α-platinum dibismuthide
functional: ML-r2SCAN
predicted band gap Eg: 0.00 eV

ZnIn2SnP4 (I-4), (100) surface
functional: ML-RPBE
E_ads(H) from RPBE: -0.18 eV

crystalline Zr3AlN4 on amorphous ZrO2 with 4.5 O/nm² between them
functional: ML-r2SCAN
remark: a learned potential made the glass; this method failed a lab check
effective work function of the metal on the dielectric: 3.78 eV

PtIn₂ on top of Si (111)
functional: ML-r2SCAN with HSE06 band edges
remark: this method failed a lab check
n-type Schottky barrier: 0.74 eV

WSSe monolayer (S side down)/Rh (110) interface
functional: ML-r2SCAN+rVV10
unrelaxed work of adhesion: 1.63 J m⁻²

BeCu₂SiS₄ (I4̄2m), at 300 K
functional: ML-r2SCAN
lattice contribution to thermal conductivity in the isotopically pure limit: 10.0 W/m-K

Ga₃Rh (P6₃/mmc), Ga/Rh site exchange, charge: 0
functional: ML-r2SCAN
antisite pair formation energy (nearby sites): 1.23 eV

C₁₁H₉BrO₄ (P2₁)
functional: ML-r2SCAN+rVV10
mh: 8.0 mₑ

Ni₂Ga₃ on top of 3C-SiC (110)
functional: ML-r2SCAN with HSE06 band edges
remark: this method failed a lab check
n-type Schottky barrier: 0.73 eV

hafnium (Hf) (P6₃/mmc), single scandium impurity atom
functional: ML-r2SCAN
enthalpy of solution from the pure element: 0.02 eV

Pu₃InRb₂O₁₂ (R3̄m)
functional: ML-r2SCAN
mh: 8.2 mₑ

Mg2Zn2SiSn4As10 (I-4), at 300 K
functional: ML-r2SCAN
lattice contribution to thermal conductivity in the isotopically pure limit: 7.9 W/m-K

Ba2RaLi2B8O16 (Pm), at 300 K
functional: ML-r2SCAN
lattice contribution to thermal conductivity in the isotopically pure limit: 1.51 W/m-K

tungsten-copper-hafnium metallic glass (55 at.% W, 38 at.% Cu and 7 at.% Hf)
functional: ML-r2SCAN
remark: a learned potential made the glass; the modulus is about 15% above a fully relaxed glass's
Young modulus: 160 GPa

Al₄BaO₇ (C2/c), missing Al atom, in the growth that favours it most
functional: ML-r2SCAN with HSE06 band edges
remark: further charges may be stable
defect formation enthalpy with the Fermi energy at midgap: 3.36 eV

δ-Ni₂Si (101) on top of cubic BP (111)A, lattice match 3
functional: ML-r2SCAN+rVV10 with HSE06 band edges
remark: this method failed a lab check
n-type Schottky barrier: 1.25 eV